Learned estimates of DFT results for materials that may not exist (not simulated directly):

Calculations on R-3m Al4C3(0001) on Fm-3m BaSe(100) with ML-r2SCAN+rVV10 with HSE06 band edges yield a valence offset (film less substrate) of 0.79 eV.